In place of calculations or measurements, all entries below give a machine-learned model's estimate of what the named method would yield. Some random noise has been added.

Within the ML-estimated HSE06 hybrid DFT approximation, the binding energy of the complex (> 0 is attractive) for neutral defects for the Mg-Co pair (Mg<sub>Ge</sub>–Co<sub>i</sub>) in diamond-cubic Ge takes the value 1.0 eV.
As for F on Si's site next to interstitial Co in diamond cubic Si (Fd-3m), the E_b for neutral pair from neutral constituents (positive = bound) with ML-estimated HSE06 hybrid DFT comes out at 2.6 eV.
[ML-estimated HSE06 hybrid DFT] The E_b for neutral pair from neutral constituents (positive = bound) for the In_Si–Ag_i pair in elemental silicon-I is about 1.67 eV.
With exchange and correlation described by ML-estimated HSE06 hybrid DFT, the binding energy of the complex (energy cost of separating the pair) for neutral pair from neutral constituents for Hf on Si's site next to Se on Si's site in diamond cubic Si (Fd-3m) is about 1.5 eV.
We report the ML-estimated HSE06 hybrid DFT binding energy of the complex (neutral defects, energy cost of separating the pair) for a substitutional magnesium dopant paired with an interstitial silver atom in Si-I as 1.85 eV.
Result for a pair made of the vanadium interstitial and a Sn-on-Ge substitution in zinc-blende Si0.5Ge0.5 (atomically ordered alloy), ML-estimated HSE06 hybrid DFT level, binding energy (positive means attraction) for neutral defects: about 0.2 eV.
The ML-estimated HSE06 hybrid DFT data give the binding energy of the complex (positive means attraction) for neutral pair from neutral constituents for the Ba-Sc pair (Ba_Ge–Sc_i) in zinc-blende SiGe (chemically ordered alloy) as about 2.8 eV.
Note on a complex of an interstitial Ru atom and an Y-on-Ge substitution in zinc-blende Si0.5Ge0.5 (F-43m, alloy in an ordered configuration): Eb (positive if bound) for neutral defects with ML-estimated HSE06 hybrid DFT is about 2.5 eV.
For interstitial B next to interstitial W in diamond-cubic Ge (Fd-3m), the pairing energy (energy released on pairing) for neutral pair from neutral constituents at the ML-estimated HSE06 hybrid DFT level of theory is 2.09 eV.
The E_bind (neutral pair from neutral constituents, positive = bound) obtained with ML-estimated HSE06 hybrid DFT for Ru on Si's site next to interstitial Co in diamond cubic Si (Fd-3m) is 1.86 eV.
